GeSi2P4 (space group C2/m), germanium antisite on the phosphorus site
functional: ML-DD-RSH-CAM
remark: further charges may be stable
transition level above valence band (+1/0): 0.14 eV

GaP/Al0.25Ga0.75As heterojunction, (110) orientation, at the in-plane lattice constant of GaAs
functional: ML-HSE06 + SOC
remark: this method failed a lab check
electron barrier from the first layer into the second: 0.08 eV

In0.9375Ga0.0625P/AlAs heterojunction, (001) orientation, at the in-plane lattice constant of GaAs
functional: ML-HSE06 + SOC
remark: this method failed a lab check
hole barrier from the first layer into the second: 0.23 eV

BeCd4S5 (space group I-4), scandium replacing cadmium
functional: ML-HSE06
remark: further charges may be stable
transition level above valence band (+1/0): 2.58 eV

TiN(001) coating on baddeleyite-structured HfO2(111)
functional: ML-r²SCAN+rVV10 with HSE06 band edges
electron barrier: 1.05 eV

Mg3Na2F8 (space group Cmcm)
functional: ML-r²SCAN+rVV10
estimated band gap: 7.46 eV

NiBaAs (space group P-6m2), V(Ba) migration, path: the easiest
functional: ML-r²SCAN+rVV10 on a learned potential's paths
migration barrier: 1.08 eV

SnBa4Te2 (space group I-42d), neutral tellurium-site vacancy, Te-rich chemical potentials
functional: ML-r²SCAN+rVV10
formation energy: 4.59 eV

PtGa2 on ZnTe(001)
functional: ML-r2SCAN
interface energy: 0.81 J/m²

orthorhombic CoB(001)/SiC(100) [F-43m]
functional: ML-r²SCAN+rVV10 with HSE06 band edges
remark: this method failed a lab check
electron barrier: 0.66 eV

NbTa12Lu3O36 (space group Pm)
functional: ML-r2SCAN
estimated band gap: 0.56 eV

amorphous Ge33Te12Se55 (at.%)
functional: ML-r²SCAN+rVV10
remark: a learned potential made the glass
density: 4.42 g/cm³

Co2CaSb2 (space group I4/mmm)
functional: ML-PBEsol
phonon-limited resistivity at 300 K: 23.4 μΩ cm

amorphous SiO2/HfO2 with a mixed-oxide dipole layer (75% Pm, 25% Y)
functional: ML-r2SCAN
remark: a learned potential made the glass; this method failed a lab check; the HfO2 is largely crystalline
threshold shift: -0.521 V

MgSiSb2 (space group I-42d), Mg migration by the vacancy mechanism, charge: 2, path: the easiest
functional: ML-HSE06 on a learned potential's paths
migration barrier: 0.64 eV

MnLi4Y3S8 (space group C2/m)
functional: ML-HSE06
estimated band gap: 0.84 eV

Ni3Mg5Ca2H12Cl8 (space group P-62m)
functional: ML-r2SCAN
shear modulus: 24.5 GPa

ordered CdTe0.25S0.75 (space group P-4m2), niobium replacing tellurium, Δμ at the growth limit of lowest defect ΔHf
functional: ML-r²SCAN+rVV10 with HSE06 band edges
remark: further charges may be stable
formation energy with Fermi level in mid gap: 2.75 eV

Ti2RaO5 (space group Pnma)
functional: ML-HSE06
formation energy: -3.21 eV per atom

Sn2Ti2Cd3SrSe12 (space group P1), (021) slab
functional: ML-r2SCAN
surface energy: 0.32 J/m²

Sr in Ni at 800 K
functional: ML-r2SCAN
free energy of segregation to grain boundaries: -2.17 eV

amorphous (Ta2O5)0.79(Y2O3)0.12(Nb2O5)0.09
functional: ML-r2SCAN
remark: a learned potential made the glass
static dielectric constant: 19.1

Ca6Zr3AlZn12Cu3 (space group P3m1)
functional: ML-r2SCAN
formation energy: -0.25 eV per atom

CdHgSi2As4 (space group I-4)
functional: ML-r²SCANh
static dielectric constant: 15.6

C11H19NO4 (space group P1), N on H's site
functional: ML-HSE06
remark: further charges may be stable
transition level above valence band (+1/0): 0.84 eV

amorphous (TeO2)0.693(Nb2O5)0.307
functional: ML-r2SCAN
remark: a learned potential made the glass
static dielectric constant: 25.9

Bi2Ca6AsP (space group P21/c), erbium replacing calcium
functional: ML-HSE06
remark: further charges may be stable; 4f levels left out
transition level above valence band (+1/0): 1.40 eV

AlBi3S6 (space group P21/m)
functional: ML-rev-vdW-DF2
estimated band gap: 1.10 eV

Al2Pd3Y3 (space group P63/mcm), (21-31) slab
functional: ML-r2SCAN
adsorption energy of H by r2SCAN: -0.86 eV

P-3m1 SrMg2Sb2(10-11) on Cmce Ba2PdF6(100)
functional: ML-r²SCAN+rVV10 with HSE06 band edges
valence offset (film less substrate): 3.09 eV

C12H26Br2N2O2 (space group P-1), 300 K
functional: ML-r2SCAN
isotopically pure lattice thermal conductivity: 1.29 W/(m K)

CrCeS3 (space group I4/mcm), (110) slab
functional: ML-r²SCAN+rVV10
surface energy: 0.95 J/m²